Rough figures, taken from calculations and perturbed at random

monoclinic HfO2 (P21/c), S on O's site next to Sn on Hf's site by approximate HSE06 (remark: the host may rearrange around S_O–Sn_Hf(+6); S_O–Sn_Hf(+6) may not be converged; a level of S_O–Sn_Hf may be missing) → ε(+6/+4) measured down from the conduction band edge 4.69 eV